According to ML-HSE06, ordered CdTe₀.₅Se₀.₅ (I-42d, #122) has a predicted band gap of 1.46 eV. According to ML-r²SCAN, a dilute In impurity in Ta (tantalum metal) (Im-3m, #229) has a heat of solution from its element of 0.12 eV. At the ML-r2SCAN+rVV10 with HSE06 band edges level, a film of TiGa₃(112) on Ag₂BaGeS₄(110) (remark: this method failed a lab check) shows an electron barrier of 0.84 eV. At the ML-r2SCAN+rVV10 with HSE06 band edges level, the SrSiO₃(10-1)/BaSnO₃(110) heterojunction shows a valence offset (film less substrate) of -0.62 eV. According to ML-r²SCAN, CaMg2 on Si(001) has an interface energy of 0.13 J/m². According to ML-HSE06 with spin–orbit coupling, the InₓGa₁₋ₓAs (x = 0.8125)/GaAs₁₋ₓPₓ (x = 0.5625) heterojunction (substrate: Hg₀.₆₈₇₅Zn₀.₃₁₂₅S(001)) (remark: this method failed a lab check) has an electron barrier from the first layer into the second of 0.76 eV. According to ML-r2SCAN+rVV10 with HSE06 band edges, a film of Ru₇B₃(0001) on PbPdO₂(110) [Cmcm] (remark: this method failed a lab check) has an electron barrier of 0.45 eV. At the ML-HSE06 with spin–orbit coupling level, the GaAs/AlAs₁₋ₓPₓ (x = 0.5625) heterojunction (substrate: In₀.₃₇₅Ga₀.₆₂₅As(110)) (remark: this method failed a lab check) shows an electron barrier from the first layer into the second of 0.31 eV. According to ML-HSE06 with spin–orbit coupling, the In₀.₂₅Ga₀.₇₅As₀.₁₈₇₅Sb₀.₈₁₂₅/In₀.₃₇₅Al₀.₆₂₅As₀.₅Sb₀.₅ heterojunction (substrate: In₀.₉₃₇₅Al₀.₀₆₂₅As(001)) (remark: this method failed a lab check) has a hole barrier from the first layer into the second of 0.52 eV. At the ML-r²SCAN level, crystalline Mg3YN4 on amorphous ZrO2 with 4.5 O/nm² between them (remark: a learned potential made the glass; this method failed a lab check) shows an effective work function of 3.87 eV. According to ML-r2SCAN with hybrid band edges, amorphous Sc0.9B0.1O1.5 on GaN (remark: a learned potential made the glass; this method failed a lab check) has an electron barrier of 1.93 eV. According to ML-r2SCAN+rVV10, Ir(001) on Ga2O3(0001) (corundum structure) (remark: this method failed a lab check) has a work of separation of 1.63 J/m². At the ML-r2SCAN+rVV10 level, amorphous Hf46Ti24Si16Al14 oxide (remark: a learned potential made the glass) shows a formation energy of -3.43 eV/atom. According to ML-r²SCAN, Zr6Ta2NbB4Pd9W (P-6m2) has a predicted band gap of 0.00 eV. At the ML-r2SCAN+rVV10 level, a Hf₃Te₂(001)/In₂O₃(110) junction (remark: this method failed a lab check) shows a work of separation of 0.56 J/m². At the ML-r²SCAN level, a neutral N vacancy in Mg3Cd5SbN (P3m1) (N-rich) shows a formation energy of 1.64 eV.